A fitted model's guesses for real and hypothetical materials

F4NiSr (space group Cmc2_1), neutral Sr monovacancy, Sr-rich growth conditions; ML-r2SCAN+U; formation energy: 12.0 eV
AsO5Sb (space group P4/n), neutral O monovacancy, O-rich growth conditions; ML-HSE06; formation energy: 2.2 eV
CrHo2Y2 (space group P4/mbm), neutral Ho monovacancy, Ho-rich growth conditions; ML-r2SCAN; formation energy: 2.0 eV
indium orthoarsenate (InAsO4) (space group C2/m), neutral O monovacancy, O-rich growth conditions; ML-HSE06; formation energy: 2.3 eV
B6Co20Mn3 (space group Fm-3m), neutral Mn monovacancy, Mn-rich growth conditions; ML-r2SCAN; formation energy: 1.6 eV
CsKS (space group Pnma), neutral S vacancy, S-rich; ML-r2SCAN+rVV10; formation energy: 4.8 eV
MnPd6Zn3 (space group P21/m), neutral Mn vacancy, Mn-rich; ML-r2SCAN; formation energy: 2.0 eV
Sc2O3 (space group R-3c), neutral Sc vacancy, Sc-rich; ML-r2SCAN+U; formation energy: 14.0 eV
yttrium orthotantalate (YTaO4) (space group P2/c), neutral Ta monovacancy, Ta-rich growth conditions; ML-r2SCAN; formation energy: 15.0 eV
Ag7Cd (space group Fm-3m), neutral Cd monovacancy, Cd-rich growth conditions; ML-r2SCAN; formation energy: 1.1 eV
IrRu7 (space group P4/mmm), neutral Ru vacancy, Ru-rich; ML-r2SCAN; formation energy: 2.5 eV
FSeSrZn (space group P4/nmm), neutral F monovacancy, F-rich growth conditions; ML-r2SCAN; formation energy: 6.3 eV